Machine-learning estimates, not calculations

Calculations on a defect pair of interstitial Ni and interstitial N (Ni_i–N_i) in monoclinic HfO2 with ML-HSE06 yield a binding energy (positive if they attract) (N_i(-1) + Ni_i(+1) → N_i–Ni_i(0)) of 0.97 eV. With ML-HSE06, we obtain for a defect pair of interstitial Cr and N replacing C (Cr_i–N_C) in 4H-SiC (P63mc) a binding energy (positive if they attract) (Fermi level at the valence band's top) of -1.02 eV. Calculations on Ge on Al's site next to interstitial Cr in alpha-Al2O3 (R-3c) with ML-predicted HSE06 yield a binding energy (positive if they attract) (Fermi level at the conduction band's bottom) of 1.02 eV. With estimated HSE06, we obtain for a defect pair of Sn replacing Zr and F replacing O (Sn_Zr–F_O) in monoclinic ZrO2 a binding energy (positive if they attract) (F_O(+1) + Sn_Zr(0) → F_O–Sn_Zr(+1)) of 0.08 eV. With ML-predicted HSE06, we obtain for a defect pair of a Ti monovacancy and I replacing O (V_Ti–I_O) in anatase TiO2 a binding energy (positive if they attract) (between neutral defects) of 3.96 eV. With estimated HSE06, we obtain for interstitial Cr next to interstitial H in C (Fd-3m) a binding energy (positive if they attract) (Cr_i(+1) + H_i(0) → Cr_i–H_i(+1)) of 2.9 eV. With ML-estimated HSE06, we obtain for a defect pair of Ba replacing Si and B replacing Si (Ba_Si–B_Si) in low quartz (SiO2) a binding energy (positive if they attract) (Fermi level at mid-gap) of 0.14 eV. With ML-estimated HSE06, we obtain for a defect pair of an O monovacancy and Cl replacing O (V_O–Cl_O) in hexagonal La2O3 a binding energy (positive if they attract) (Cl_O(+1) + v_O(0) → Cl_O–v_O(+1)) of 0.07 eV. With ML-estimated HSE06, we obtain for a defect pair of interstitial O and Sn replacing Si (O_i–Sn_Si) in zinc-blende SiGe (F-43m) (long-range-ordered alloy) a binding energy (positive if they attract) (between neutral defects) of -0.04 eV. Calculations on a defect pair of interstitial Li and Ga replacing Mo (Li_i–Ga_Mo) in 2H-MoS2 (P63/mmc) with surrogate HSE06 yield a binding energy (positive if they attract) (Ga_Mo(-2) + Li_i(+1) → Ga_Mo–Li_i(-1)) of 0.99 eV. With surrogate HSE06, we obtain for a defect pair of interstitial F and Ag replacing Ge (F_i–Ag_Ge) in quartz-type GeO2 a binding energy (positive if they attract) (Ag_Ge(-1) + F_i(-1) → Ag_Ge–F_i(-2)) of 0.43 eV. With ML-predicted HSE06, we obtain for Sn on In's site next to interstitial Cl in zinc-blende InP (F-43m) a binding energy (positive if they attract) (Sn_In(+1) + Cl_i(+1) → Sn_In–Cl_i(+2)) of -0.28 eV.